Approximate values from a learned model (not calculations)

We ran ML-DFT (r2SCAN) on ZrTe4 (P4/mcc, no. 124) and found that its electrical resistivity at 300 K is 84 μΩ cm.
We ran ML-HSE06 + SOC on the junction between GaN and In0.25Al0.125Ga0.625N (substrate: In0.25Ga0.75N(0001)) (remark: this method failed a lab check) and found that its valence band lineup (GaN measured from In0.25Al0.125Ga0.625N) is 0.01 eV.
We ran ML-hybrid DFT (HSE06) on Mg2Mo2O7 (Cm, no. 8) and found that its optical dielectric constant is 4.42.
We ran an ML model of the study of a defect (r2SCAN+rVV10, against HSE06's band edges) on Zr on V's site in V2O5 (C2/m) (remark: further charges may be stable) and found that its E_f(defect) at EF = (EV + EC)/2 for the most favorable chemical potentials is 2.45 eV.